Surrogate-model predictions

ML-DFT (r2SCAN) run on AuNbPd₄ (space group #47) finished: interband ε2 (0.5 eV) = 43.9
ML-DFT (r2SCAN) run on Ta2Ti5Al2Te6 (space group Cmce) finished: interband ε2 (0.5 eV) = 25.4
ML-DFT (r2SCAN) run on BBe₉Co₂ (space group #160) finished: interband ε2 (0.5 eV) = 32.6
ML-DFT (r2SCAN) run on GeMgRh₂ (space group #123) finished: interband ε2 (0.5 eV) = 31.6